According to ML-r²SCANh, SnTa2O6 [P31m] has an enthalpy of formation of -2.7 eV/atom. At the ML-r²SCAN+rVV10 level, Na6WNiSi4 [I222] shows an enthalpy of formation of 0.0 eV/atom. At the ML-hybrid DFT (HSE06) level, InP2 [P21/c] shows an enthalpy of formation of -0.2 eV/atom. According to ML-hybrid DFT (HSE06), Rb2InGa3Cu4Ag2S12 [I-4] has an enthalpy of formation of -0.6 eV/atom. At the ML-DFT (r2SCAN) level, GdInRu4Au2O12 [Cm] shows an enthalpy of formation of -1.3 eV/atom. At the ML-DFT (r2SCAN) level, Li4Eu2Al6Si2S15 [I-42m] shows an enthalpy of formation of -1.4 eV/atom. At the ML-DFT (r2SCAN) level, La20Cu3Ag2 [C2/m] shows an enthalpy of formation of 0.0 eV/atom. According to ML-r²SCAN+U, MnFe3O4 [P-1] has an enthalpy of formation of -1.6 eV/atom. According to ML-r²SCAN+rVV10, diphosphorus trisulfide [C2/m] has an enthalpy of formation of -0.1 eV/atom. At the ML-DFT (r2SCAN) level, CaCuAu4Zn2 [R-3m] shows an enthalpy of formation of -0.3 eV/atom. According to ML-DFT (r2SCAN), Pd4Si [I4/m] has an enthalpy of formation of -0.4 eV/atom. According to ML-DFT (r2SCAN), BeSnF6 [R-3] has an enthalpy of formation of -3.0 eV/atom.